# Neural-network predictions for materials that may not exist

## V₂CoNi₄MoO₁₄ in P1
ML-r2SCAN+U results
bulk modulus: 121 GPa

## Ca₃SnO in C2/m
ML-r²SCAN results
bulk modulus: 47.6 GPa

## Ba₂CdBi₂ in Cmc2₁
ML-r2SCAN+rVV10 results
bulk modulus: 29.7 GPa

## BaCa₂Y₆O₁₂ in P6̄
ML-r²SCAN results
bulk modulus: 129 GPa